Surrogate-model predictions for real and hypothetical materials (not simulated directly):

With ML-DFT (r2SCAN), we obtain for InBa4N6 [R-3c, rhombohedral] (remark: without LO-TO splitting) a highest phonon wavenumber at q = 0 (without LO–TO splitting) of 1386 1/cm. Calculations on the ScRh3/3C-SiC(110) contact with ML-r²SCAN with HSE06 band edges (remark: this method failed a lab check) yield a φBn of 0.6 eV. With ML-r²SCAN+rVV10, we obtain for GdAgNa2Br6 [R-3, rhombohedral] an estimated E_gap of 2.8 eV. Calculations on HfTi3Te6Pt4 [P2/c, monoclinic] with ML-DFT (r2SCAN) yield a heat of formation of -0.8 eV atom⁻¹.